# Learned estimates of DFT results

Ge4SSe3 (No. 160), interstitial H atom by ML-r²SCAN+rVV10, against HSE06's band edges → min(E_T − E_V, E_C − E_T) for the deepest defect level 0.178 eV
Cd3MgTe4 (No. 215), interstitial Au atom by ML-r²SCAN+rVV10, against HSE06's band edges → min(E_T − E_V, E_C − E_T) for the deepest defect level 0.464 eV
Zr3N4 (Pnma), Lu on Zr's site by ML-r²SCAN, against HSE06's band edges → min(E_T − E_V, E_C − E_T) for the deepest defect level 0.226 eV
Ca2O3Sr (No. 164), interstitial H atom by ML-r²SCAN, against HSE06's band edges → min(E_T − E_V, E_C − E_T) for the deepest defect level 1.49 eV
BiInTe3 (P21/m), interstitial C by ML-r²SCAN+rVV10, against HSE06's band edges → min(E_T − E_V, E_C − E_T) for the deepest defect level 0.299 eV
silver indium sulfide (AgInS2) (No. 33), Ca substituting for In by ML-r²SCAN, against HSE06's band edges → min(E_T − E_V, E_C − E_T) for the deepest defect level 0.314 eV
Br6PbPt (No. 15), K substituting for Pb by ML-r²SCAN+rVV10, against HSE06's band edges → min(E_T − E_V, E_C − E_T) for the deepest defect level 0.77 eV
Pb3SSe2 (No. 62), Pb on the Se site by ML-r²SCAN+rVV10, against HSE06's band edges → min(E_T − E_V, E_C − E_T) for the deepest defect level 0.386 eV
BiO3Y (No. 161), interstitial C atom by ML-r²SCAN, against HSE06's band edges → min(E_T − E_V, E_C − E_T) for the deepest defect level 2.05 eV
Bi3Sb5O12 (I-43m), Fe on Sb's site by ML-r²SCAN, against HSE06's band edges → min(E_T − E_V, E_C − E_T) for the deepest defect level 1.55 eV
zinc orthotitanate (Zn2TiO4) (No. 74), interstitial Be atom by ML-r²SCAN, against HSE06's band edges → min(E_T − E_V, E_C − E_T) for the deepest defect level 0.395 eV
beryllium sulfide (BeS) (No. 216), Ge substituting for S by ML-r²SCAN, against HSE06's band edges → min(E_T − E_V, E_C − E_T) for the deepest defect level 1.89 eV